Ce2MnCr2Cu2SnO16 (No. 149) by ML-HSE06 → predicted bandgap 2.23 eV
Sc2Zr2Ta7N9 (P-1), (12-2) surface by ML-r2SCAN → specific surface energy 1.82 J m-2
Pnma LaYO3(001) on P41212 TeO2(101) by ML-r2SCAN+rVV10 with HSE06 band edges → valence band lineup (film measured from the substrate) 0.07 eV
CrSi/Si(100), with interfacial Mo by ML-r2SCAN with HSE06 band edges (remark: this method failed a lab check) → φBn 0.59 eV
SrS (No. 225), Sr diffusion via vacancies, ion charge: 2, path: the easiest by ML-r2SCAN+rVV10 on a learned potential's paths → migration barrier Em 1.91 eV
Y2MgSe2S3 (P-1) by ML-r2SCAN → static dielectric constant 15.6
KTaO3/NaTaO3 interface on YInO3(001) by an ML model of a dielectric-dependent hybrid+SOC (remark: this method failed a lab check) → valence band lineup (first layer measured from the second layer) 0.03 eV
Mg6Mo6PdAu3 (No. 2) by ML-r2SCAN → G 55 GPa
Mg0.625Cd0.375Te/Cd0.8125Zn0.1875Te interface on CdTe(110) by ML-HSE06+SOC (remark: this method failed a lab check) → conduction band lineup (second layer measured from the first layer) -0.53 eV
crystalline Mo3TaN4 on amorphous ZrO2 with 2 O/nm² between them by ML-r2SCAN (remark: a learned potential made the glass) → unrelaxed work of separation 3.59 J m-2
InAs/Cd0.375Zn0.625S interface on InP(110) by ML-HSE06+SOC (remark: this method failed a lab check) → conduction band lineup (second layer measured from the first layer) 0.34 eV
Si3ZrF8 (No. 221) by ML-r2SCAN → predicted bandgap 2.06 eV
AgMgAsS3 (No. 148) by ML-HSEsol (remark: without LO-TO splitting) → ω_max(Γ) 396 cm⁻¹
Pt3Pb/Si(100), with interfacial Be by ML-r2SCAN → interfacial energy per unit area (γ_int) -1.80 J m-2
Ti2Zn2Ag2Mo2O15 (Pbcn) by ML-HSE06 → high-frequency dielectric constant ε∞ 5.11
Y6PdBi2 (No. 189) by ML-r2SCAN → bulk modulus B0 61 GPa
Hf3ZrMnO3 (R-3m) by ML-r2SCAN (remark: without LO-TO splitting) → ω_max(Γ) 501 cm⁻¹
1L GaS contacted by AuIn2(111) by ML-r2SCAN+rVV10 with HSE06 band edges (remark: this method failed a lab check) → φBn 0.60 eV
C8H20N6NiS2 (No. 2), temperature: 300 by ML-r2SCAN → mean κ_lat at 300 K with no phonon–isotope scattering (r2SCAN phonon BTE) 1.42 W m⁻¹ K⁻¹
Fe (Fm-3m), dilute Ta solute by ML-r2SCAN → enthalpy of dissolution of the solute from its elemental form -0.10 eV
NaSiMg2 (No. 216) by ML-r2SCAN → formation energy per atom 0.05 eV atom⁻¹
Ta2O5-GeO2-ZrO2-HfO2 glass (26.9 mol% GeO2, 25.6 mol% ZrO2 and 19.2 mol% HfO2, balance Ta2O5) by ML-r2SCAN+rVV10 (remark: a learned potential made the glass) → energy of formation -2.97 eV atom⁻¹
Ba2LaTaO6 (No. 12) by ML-r2SCAN → high-frequency dielectric constant ε∞ 4.32
ordered CdTe0.5Se0.5 (No. 156), V_Se defect, at the chemical potential limit most favorable to the defect by ML-r2SCAN+rVV10 with HSE06 band edges (remark: further charges may be stable) → defect formation energy at mid-gap 1.36 eV